| crystal | symmetry | theory | free-carrier plasma frequency [eV] |
|---|---|---|---|
| As1 Co1 N2 Ni1 P1 Sr1 | I-4m2 | ML-r2SCAN meta-GGA | 2.5 |
| Ag2 As7 La3 Ni6 | P42/mmc | ML-r2SCAN meta-GGA | 3.2 |
| Dy5 Ge3 Sb1 | P63/mcm | ML-r2SCAN meta-GGA | 1.1 |
| In1 Pd2 Pt6 | C2/m | ML-r2SCAN meta-GGA | 4.0 |
| Fe1 Pt6 Zr1 | P4/mmm | ML-r2SCAN meta-GGA | 3.3 |
| Au2 Y1 | Imma | ML-r2SCAN meta-GGA | 4.7 |
| Na3AgIn2 | Fd-3m | ML-r2SCAN meta-GGA | 2.6 |
| FeRh6Pt | P4/mmm | ML-r2SCAN meta-GGA | 5.1 |
| In1 Ni2 S3 | P-3m1 | ML-r2SCAN meta-GGA | 1.8 |
| Sc6PSe2S3 | C2/m | ML-r2SCAN meta-GGA | 3.5 |
| TiNb5Ir2 | Pm | ML-r2SCAN meta-GGA | 3.9 |
| Al3 La2 Mg1 Pt2 | Cm | ML-r2SCAN meta-GGA | 3.2 |
| Mg4 Rh3 Sn8 Ti15 | P4/mmm | ML-r2SCAN meta-GGA | 1.7 |
| Ir2 La3 Y1 | C2/m | ML-r2SCAN meta-GGA | 2.4 |
| Mn2SbTe2As | P3m1 | ML-r2SCAN+rVV10 | 2.2 |
| Co1 In6 Mg3 Ni9 V1 | Cm | ML-r2SCAN meta-GGA | 2.6 |